Surrogate-model predictions

Compound  Symmetry  Case  Functional  Remark  Result
α-Al2O3  -  C_Al-Na_i pair  ML-estimated HSE06  shallow levels aren't counted  ε(+1/0) referenced to the valence band edge 4.38 eV
o-HfO2  Pca21  Ti_Hf-K_i complex  ML-estimated HSE06  -  binding energy of the pair in charge state +2 0.42 eV
beta-Ga2O3  -  1NN complex of the Si_O substitutional defect with Zn substituting for Ga  ML-estimated HSE06  -  pair binding energy for a Fermi level at the host's own trapped hole's level 3.88 eV
bixbyite In2O3  Ia-3  As substituting for O in the first coordination shell of Mg substituting for In  estimated HSE06  -  energy gain upon As_O(0) + Mg_In(-1) → As_O–Mg_In(-1) 0.37 eV
wurtzite AlN  -  nearest-neighbour pair of one Lu atom in place of a host Al atom and an interstitial N atom  estimated HSE06  shallow levels aren't counted  thermodynamic -1/-3 level above the valence band 4.86 eV
monoclinic ZrO2  -  Ba on Zr's site next to interstitial Ni  estimated HSE06  -  pair binding energy at total charge +2 0.53 eV
ZB GaAs  -  Ag on Ga's site next to Mn on Ga's site  ML-HSE06  -  energy lowering upon pairing, Ag_Ga(0) + Mn_Ga(0) → Ag_Ga–Mn_Ga(0) 0.34 eV
4H-SiC  -  nearest-neighbour configuration of one C atom in an interstitial position and the F_C substitutional defect  ML-HSE06  shallow levels aren't counted  ε(0/-1) measured down from the conduction band edge 0.51 eV